Neural-network predictions for real and hypothetical materials (not first-principles results).

ML-DFT-r2SCAN run on W2Ag [I4/mcm], Ag and W on each other's sites, charge: 0 finished: energy to exchange two nearby atoms = 1.7 eV
ML-DFT-r2SCAN run on Ba₂NF [Fd3̄m], pair of F_N and N_F antisite defects, charge: 0 finished: energy to exchange two nearby atoms = 0.7 eV
ML-DFT-r2SCAN run on FeCoAs3Te [P21], Fe and As on each other's sites, charge: 0 finished: energy to exchange two nearby atoms = 3.3 eV
ML-DFT-r2SCAN run on NbVB4 [Immm], B and Nb on each other's sites, charge: 0 finished: energy to exchange two nearby atoms = 7.7 eV